Output of a DFT surrogate for materials that may not exist.

We ran ML-r²SCAN on GeTh (space group Cmcm, orthorhombic) and found that its electrical resistivity at 300 K is 44.8 uOhm cm.
When Ca3Ge3La2 (space group Cmcm, orthorhombic) is calculated with ML-r²SCAN, the electrical resistivity at 300 K is 166 uOhm cm.
When C2ScTi (space group P63/mmc, hexagonal) is calculated with ML-r²SCAN, the electrical resistivity at 300 K is 26.0 uOhm cm.
When AlCuDy2 (space group Fm-3m, cubic) is calculated with ML-r²SCAN, the electrical resistivity at 300 K is 44.1 uOhm cm.
When CoPt2 (space group I4/mmm, tetragonal) is calculated with ML-GGA-PBEsol, the electrical resistivity at 300 K is 3.72 uOhm cm.
We ran ML-PBEsol + SOC on Bi3Hg2Sb3 (space group Immm, orthorhombic) and found that its electrical resistivity at 300 K is 34.9 uOhm cm.
We ran ML-r²SCAN on GeRu3Sr (space group P4mm, tetragonal) and found that its electrical resistivity at 300 K is 49 uOhm cm.
When B3C2Ir4SiY2 (space group I4/m, tetragonal) is calculated with ML-r²SCAN, the electrical resistivity at 300 K is 58 uOhm cm.